Surrogate-model predictions for possibly hypothetical materials

Task: estimate the ML-r2SCAN result for CsDyO2 (P6_3/mmc, hexagonal).
Answer: bulk modulus 89 GPa

Q: What does ML-r2SCAN give for In2GaAs3 (Cmc21)?
A: The electronic permittivity by r2SCAN is 12.

Q: What does ML-r2SCAN give for TiIr on SiGe(001)?
A: The interface energy is 0.6 J/m².

Task: estimate the ML-r2SCAN with hybrid band edges result for the interface between a-La0.6Hf0.4O1.7 and InGaAs2 (remark: a learned potential made the glass; this method failed a lab check).
Answer: electron barrier 2.9 eV

Q: What does ML-r2SCAN give for Tl3Hf on an a-ZrO2 substrate, with 7 interfacial O atoms per nm² (remark: a learned potential made the glass; this method failed a lab check)?
A: The effective work function is 4.2 eV.

Q: What does ML-r2SCAN give for SrCaCuS3 (C2/m, monoclinic)?
A: The shear modulus is 30 GPa.

Task: estimate the ML-r2SCAN result for non-crystalline silicon scandium oxynitride (Si0.72Sc0.28O1.569N0.194) (remark: a learned potential made the glass).
Answer: formation energy -2.9 eV/atom

Q: What does ML-r2SCAN give for BeFeVIr3Sb3 (Cm)?
A: The shear modulus is 58 GPa.